According to ML-r²SCAN, Ho4Sc6Sn7Os8Au2 (R3m) has an E_form of -0.54 eV/atom. According to ML-r²SCAN, Sc2V3Ge4 (P-1) has an E_form of -0.64 eV/atom.